strontium bismuth oxide SrBi2O4 (space group #12), Ge incorporated on the Bi sublattice
functional: an ML model of the study of a defect (r²SCAN+rVV10, against HSE06's band edges)
remark: further charges may be stable
E_form (mid-gap Fermi level, growth conditions favoring the defect): 1.53 eV

H2Si2O3 (space group #5), Nb incorporated on the H sublattice, Δμ at the growth limit of lowest defect ΔHf
functional: ML-r²SCAN with HSE06 band edges
remark: further charges may be stable
defect formation energy E^f for a mid-gap Fermi level: 4.59 eV

titanium tin oxide Ti3Sn7O20 (space group #65), N incorporated on the O sublattice, Δμ at the growth limit of lowest defect ΔHf
functional: ML-r²SCAN with HSE06 band edges
remark: further charges may be stable
defect formation energy E^f for a mid-gap Fermi level: 2.80 eV

ZnSiAsP (space group #24), Mn incorporated on the Zn sublattice, Δμ at the growth limit of lowest defect ΔHf
functional: ML-r²SCAN with HSE06 band edges
remark: further charges may be stable
defect formation energy E^f for a mid-gap Fermi level: 0.21 eV

Np4S5O5 (space group #15), Nb incorporated on the Np sublattice, Δμ at the growth limit of lowest defect ΔHf
functional: ML-r²SCAN with HSE06 band edges
remark: further charges may be stable
defect formation energy E^f for a mid-gap Fermi level: 1.25 eV

scandium gallium nitride ScGa3N4 (space group #8), Zn incorporated on the Ga sublattice, Δμ at the growth limit of lowest defect ΔHf
functional: ML-r²SCAN with HSE06 band edges
remark: further charges may be stable
defect formation energy E^f for a mid-gap Fermi level: 1.22 eV

Ag2In2Te3S (space group #5), N incorporated on the S sublattice, Δμ at the growth limit of lowest defect ΔHf
functional: ML-r²SCAN+rVV10 with HSE06 band edges
remark: further charges may be stable
defect formation energy E^f for a mid-gap Fermi level: 2.94 eV

PtSeS (space group #187), Pt-site vacancy, Δμ at the growth limit of lowest defect ΔHf
functional: ML-r²SCAN+rVV10 with HSE06 band edges
remark: further charges may be stable
defect formation energy E^f for a mid-gap Fermi level: 2.17 eV